trigonal TaPO4 [P3_221, trigonal] by ML-r2SCAN+rVV10 -> bulk elastic modulus 88 GPa
hexagonal Zr5SiAs3 [P6_3/mcm, hexagonal] by ML-r2SCAN+rVV10 -> bulk elastic modulus 143 GPa
BaCe2Si2S8 [P-3] by ML-r2SCAN+rVV10 -> bulk elastic modulus 47.0 GPa
WGa2 [P6222] by ML-r²SCAN -> bulk elastic modulus 177 GPa
hexagonal MgTi3N4 [P6_3/mmc, hexagonal] by ML-r²SCAN -> bulk elastic modulus 249 GPa
hexagonal Y2RhAl3 [P6_3/mmc, hexagonal] by ML-r²SCAN -> bulk elastic modulus 102 GPa
monoclinic HfC [P2_1, monoclinic] by ML-r²SCAN -> bulk elastic modulus 236 GPa
rhombohedral NaSc4O2N3 [R-3m, rhombohedral] by ML-r2SCAN+rVV10 -> bulk elastic modulus 164 GPa